Approximate values: calculated results with some random noise added.

Question: For YPd3 on a N-terminated diamond (110) substrate (remark: this method failed its lab check), what is the n-type Schottky barrier in approximate r2SCAN with HSE06 band edges? Answer: 2.75 eV.
For Ti2Pd3 on an AlGaN2 (10-10) substrate (remark: this method failed its lab check), we find the approximate r2SCAN with HSE06 band edges n-type Schottky barrier to be about 1.11 eV.
If you need the n-type Schottky barrier for VIr3 on a GaAs (110) substrate (remark: this method failed its lab check), approximate r2SCAN with HSE06 band edges gives 0.1 eV.
In the approximate r2SCAN with HSE06 band edges description of Y5Ge3 on c-BN(110) (remark: this method failed its lab check), the n-type Schottky barrier is 2.6 eV.
